Crystal & Symmetry & System & Functional & Result \\
\hline
K2Zn3S4 & P2/c, monoclinic & temperature: 300 & ML-r2SCAN & Tr(κ_L)/3 of the isotopically pure material at 300 K (BTE, r2SCAN functional) 1.02 W/(m·K) \\
Ag3Ga2P3 & Cmc2_1, orthorhombic & for T = 300 K & ML-r2SCAN+rVV10 & phonon thermal conductivity of the isotopically pure crystal 0.89 W/(m·K) \\
LiFeSe2 & C2/c, monoclinic & for T = 300 K & ML-r2SCAN+rVV10 & phonon thermal conductivity of the isotopically pure crystal 1.57 W/(m·K) \\
MgZnSi2P4 & I-4, tetragonal & for T = 300 K & ML-r2SCAN & phonon thermal conductivity of the isotopically pure crystal 20.6 W/(m·K) \\